ML-r2SCAN with HSE06 band edges gives substitutional aluminum on the scandium site (AlSc) in monoclinic SrCuScSe3 (space group P2_1/m, no. 11) (Δμ at the growth limit of lowest defect ΔH_f) (remark: further charges may be stable) a formation energy with the Fermi level at midgap of 0.5 eV.
an ML model of the study of a defect (r2SCAN+rVV10, against HSE06's band edges) predicts that a silver interstitial (Ag_i) in triclinic Sb8Se3S9 (space group P-1, no. 2) (remark: further charges may be stable) has a mid-gap defect formation energy in the most favourable chemical-potential limit of 0.4 eV.
ML-r2SCAN+rVV10 with HSE06 band edges predicts that the selenium self-interstitial (Se_i) in monoclinic MnBi2Se3Cl (space group P2_1/m, no. 11) (Δμ at the growth limit of lowest defect ΔH_f) (remark: further charges may be stable) has a formation energy with the Fermi level at midgap of 1.2 eV.
ML-r2SCAN with HSE06 band edges gives substitutional nickel on the copper site (NiCu) in tetragonal Cu2BeSnSe4 (space group I-4, no. 82) (Δμ at the growth limit of lowest defect ΔH_f) (remark: further charges may be stable) a formation energy with the Fermi level at midgap of 0.6 eV.
an ML model of the study of a defect (r2SCAN+rVV10, against HSE06's band edges) predicts that substitutional beryllium on the aluminum site (BeAl) in monoclinic AlSCl7 (space group Pc, no. 7) (remark: further charges may be stable) has a mid-gap defect formation energy in the most favourable chemical-potential limit of 0.7 eV.
an ML model of the study of a defect (r2SCAN+rVV10, against HSE06's band edges) predicts that a hydrogen interstitial (H_i) in tetragonal ZnAl2SnSb4 (space group I-4, no. 82) (remark: further charges may be stable) has a mid-gap defect formation energy in the most favourable chemical-potential limit of 1.8 eV.
an ML model of the study of a defect (r2SCAN, against HSE06's band edges) gives a copper interstitial (Cu_i) in rhombohedral BaSrO2 (space group R-3m, no. 166) (remark: further charges may be stable) a mid-gap defect formation energy in the most favourable chemical-potential limit of 2.3 eV.
an ML model of the study of a defect (r2SCAN, against HSE06's band edges) predicts that V on Te's site in NaCuTe (space group Pnma) (remark: further charges may be stable) has a mid-gap defect formation energy in the most favourable chemical-potential limit of 3.1 eV.